Machine-learning estimates, not calculations

With surrogate HSE06, we obtain for the Ca_Zr substitutional defect and a single Zn atom replacing Zr side by side in monoclinic ZrO2 an energy released by the reaction Ca_Zr(0) + Zn_Zr(0) → Ca_Zr–Zn_Zr(0) of 1.14 eV. With ML-predicted HSE06, we obtain for Mo on Hf's site next to Ti on Hf's site in HfO2 (space group Pca21) (remark: shallow levels aren't counted) a position of the +3/+2 level above the VBM of 0.23 eV. With ML-HSE06, we obtain for P at a N site next to a C atom at an interstitial site in wurtzite GaN (remark: shallow levels aren't counted) a ε(+1/0) above the valence band maximum of 1.95 eV. With surrogate HSE06, we obtain for the C_O-Be_i complex in zincite (ZnO) (remark: shallow levels aren't counted) a CBM-referenced depth of ε(+2/+1) of 1.96 eV. With ML-estimated r2SCAN, we obtain for vacancy-assisted S on C sites (with V_C) carrying total charge +1 in SiC (4H) a migration barrier of 4 eV. Calculations on C on the O site paired with a O vacancy in the +2 charge state in θ-Al2O3 with ML-r2SCAN yield a migration energy of 2.62 eV. Calculations on the C_O-N_i pair in α-quartz SiO2 with ML-predicted HSE06 yield a binding energy evaluated at mid-gap of 3.53 eV. With surrogate HSE06, we obtain for one Cr atom in an interstitial position next to a vacancy on the Si sublattice in diamond cubic Si (space group Fd-3m) (remark: shallow levels aren't counted) a ε(0/-1) above the valence band maximum of 0.75 eV.